# Predictions of a model fitted to DFT

With ML-DFT (r2SCAN), we obtain for Pd2InGe in P21/m a bulk modulus B0 of 117 GPa.
Calculations on Mo as a dilute alloying solute in bcc tungsten with ML-DFT (r2SCAN) yield a heat of solution with respect to the pure elemental solute of -0.11 eV.
With ML-DFT (r2SCAN), we obtain for Ba11Ta6S26 in P1 an average linear thermal expansivity at T = 300 K of 15.8 ppm/°C.
With ML-DFT (r2SCAN), we obtain for a-Al2O3 covered by Al3Au (remark: a learned potential made the glass; this method failed a lab check) an effective work function of 3.65 eV.
Calculations on a Sn_i center in SnV2O6 in P321 (at the defect's most favorable μ limit) with ML-r2SCAN with HSE06 band edges (remark: further charges may be stable) yield a formation energy (EF = Eg/2) of 2.38 eV.
With ML-DFT (r2SCAN), we obtain for a neutral Mg vacancy in MgIrO3 in Pnma (Mg-rich) an E_f of 5.64 eV.
Calculations on melt-quenched amorphous Te52Sb34Sn14 with ML-r2SCAN+rVV10 (remark: a learned potential made the glass) yield an energy of formation ΔEf of -0.03 eV atom⁻¹.
Calculations on N on O's site in ScAsO4 in I41/amd with ML-hybrid DFT (HSE06) (remark: further charges may be stable) yield an acceptor level (0/-) above Ev of 2.67 eV.
With ML-r2SCAN+rVV10, we obtain for BaSr2At3F3 in P4/nmm a hole mass of 1.02 m0.
With ML-DFT (r2SCAN), we obtain for a-SiO2/(Cs,Te)Ox/a-HfO2 (Cs:Te = 75:25 in the interlayer) (remark: a learned potential made the glass; this method failed a lab check; the HfO2 is largely crystalline) a Vt shift of -1.826 V.
Calculations on Mo3Al on amorphous HfO2 with 4.5 O/nm² between them with ML-DFT (r2SCAN) (remark: a learned potential made the glass; this method failed a lab check) yield an effective work function of 4.16 eV.
With ML-r2SCAN+rVV10, we obtain for Hf2ZrS6 in I-43m an estimated band-gap energy of 1.22 eV.
With ML-DFT (r2SCAN), we obtain for MoNi5Pt6 in Immm an elastic shear modulus of 101 GPa.
Calculations on a-SiO2/(Na,Ge)Ox/a-HfO2 (Na:Ge = 75:25 in the interlayer) with ML-DFT (r2SCAN) (remark: a learned potential made the glass; this method failed a lab check; the HfO2 is largely crystalline) yield a Vt shift of -1.225 V.
With ML-DFT (r2SCAN), we obtain for Tm2Zn3Cd3Se3S6 in P-1 a formation energy per atom of -1.24 eV atom⁻¹.
With ML-HSE06 + spin-orbit coupling, we obtain for the junction between InGaP (In content 56.25%) and gallium arsenide on In0.375Ga0.625As(001) (remark: this method failed a lab check) a valence-band edge of In0.5625Ga0.4375P above that of GaAs of -0.45 eV.
Calculations on Pd(001) on PtSi(210) (MnP structure) with ML-r2SCAN+rVV10 (remark: this method failed a lab check) yield a work of separation W_sep of 3.68 J m-2.
With ML-DFT (r2SCAN), we obtain for the interface between Be5Au and InAlP2(110) a γ_int of 0.89 J m-2.
With ML-HSE06 + spin-orbit coupling, we obtain for the junction between InGaSb (In content 18.75%) and In0.375Al0.625As0.8125Sb0.1875 on GaSb(001) (remark: this method failed a lab check) a valence-band edge of In0.1875Ga0.8125Sb above that of In0.375Al0.625As0.8125Sb0.1875 of 0.64 eV.
Calculations on Rb2MoF8 in F-43m with ML-r2SCAN+rVV10 yield a CBM effective mass of 15.9 m0.
Calculations on Ti3Ir9O2 in Cmcm with ML-DFT (r2SCAN) yield an intraband plasma frequency of 3.34 eV.
Calculations on a N_i center in Ti3O3N2 in Cm with ML-r2SCAN with HSE06 band edges (remark: further charges may be stable) yield an acceptor level (0/-) above Ev of 1.78 eV.
Calculations on Mg6As3P in P42/nmc with ML-r2SCAN+rVV10 yield an isotopically pure average lattice thermal conductivity at 300 K (r2SCAN, BTE) of 3.8 W/mK.
Calculations on the interface between Zr5Si3 and c-BN(001) with ML-r2SCAN with HSE06 band edges (remark: this method failed a lab check) yield a ΦBn of 3.13 eV.